# Learned estimates of DFT results

Calculations on a film of TaC on SiGe(110) with ML-r2SCAN meta-GGA yield a γ_int of 1.2 J/m². Calculations on Mn5Si3 on Si(001), with segregated Te with ML-r2SCAN meta-GGA yield a γ_int of 2.5 J/m². Calculations on a film of Zr₅Pb₃ on AlAs(110) with ML-r2SCAN meta-GGA yield a γ_int of 0.1 J/m². With ML-r2SCAN meta-GGA, we obtain for a film of ZrVSi on Si(111), with segregated P a γ_int of 0.4 J/m². Calculations on a film of TaIr₃ on AlP(001) with ML-r2SCAN meta-GGA yield a γ_int of 1.2 J/m². Calculations on a film of ScB₁₂ on ZnSe(001) with ML-r2SCAN meta-GGA yield a γ_int of 1.5 J/m². Calculations on a film of PtBi on O-terminated diamond(111) with ML-r2SCAN meta-GGA yield a γ_int of -1.3 J/m². Calculations on a film of ZrPd₃ on GaAs(110) with ML-r2SCAN meta-GGA yield a γ_int of 1.0 J/m². With ML-r2SCAN meta-GGA, we obtain for a film of TaSi₂ on c-BN(110) a γ_int of 4.0 J/m². With ML-r2SCAN meta-GGA, we obtain for a film of HfB₂ on Si(001), with segregated Y a γ_int of 1.7 J/m². Calculations on a film of PtTe₂ on InAlAs₂(001) with ML-r2SCAN meta-GGA yield a γ_int of 0.6 J/m². Calculations on a film of SrSi on Ge(001) with ML-r2SCAN meta-GGA yield a γ_int of -0.1 J/m². Calculations on PdSi on AlSb(110) with ML-r2SCAN meta-GGA yield a γ_int of 0.4 J/m². With ML-r2SCAN meta-GGA, we obtain for a film of Zr₅Si₃ on AlAs(110) a γ_int of 0.7 J/m². Calculations on a film of LaH₂ on BP(110) with ML-r2SCAN meta-GGA yield a γ_int of 0.4 J/m². Calculations on a film of IrGa on ZnO(10-10) with ML-r2SCAN meta-GGA yield a γ_int of 0.9 J/m². Calculations on a film of HfGe on O-terminated diamond(110) with ML-r2SCAN meta-GGA yield a γ_int of -3.6 J/m². Calculations on Ta3Sn on CdS(0001) with ML-r2SCAN meta-GGA yield a γ_int of 0.2 J/m². With ML-r2SCAN meta-GGA, we obtain for a film of YRh₅ on O-terminated diamond(110) a γ_int of 0.0 J/m². Calculations on a film of RuZn₃ on diamond(111) with ML-r2SCAN meta-GGA yield a γ_int of 3.5 J/m². Calculations on TiIr on Si(001) with ML-r2SCAN meta-GGA yield a γ_int of 0.6 J/m². Calculations on a film of RhAs on β-Ga₂O₃(001) with ML-r2SCAN meta-GGA yield a γ_int of 1.6 J/m². Calculations on a film of MoSi₂ on β-Ga₂O₃(001) with ML-r2SCAN meta-GGA yield a γ_int of 1.7 J/m². With ML-r2SCAN meta-GGA, we obtain for a film of ZrCr₂ on c-BN(001) a γ_int of 3.0 J/m².